Neural-network predictions for materials that may not exist (not simulated directly).

1. Ca6Hf7Pt10Zr2 (R-3m): ML-r2SCAN worst-axis ρ0λ 50.1 ×10⁻¹⁶ Ω m²
2. AlN2Nb (Pna21): ML-r2SCAN vibrational contribution to the free energy at 200 K 75.3 meV/atom
3. Ca3N2 (C2/m), at 300 K: ML-r2SCAN frequency ω at which the normalized cumulative κL reaches 50% 74.6 cm⁻¹
4. CrF6Mo (R-3): ML-r²SCAN+U vibrational contribution to the free energy at 200 K 46.6 meV/atom
5. Ni9P10SbTa3Y3 (Cm): ML-r²SCAN+rVV10 abs((N_↑ − N_↓)/(N_↑ + N_↓)) at EF 3.2 %
6. Cu9FeCo8Sb18 (C2/m): ML-PBEsol Young's modulus 134 GPa
7. HgTe3Zn2 (Cc): ML-r²SCAN+rVV10 and r²SCAN electron Fröhlich parameter αe 0.226
8. yttrium orthotantalate (P-1): ML-r2SCAN C66 75.9 GPa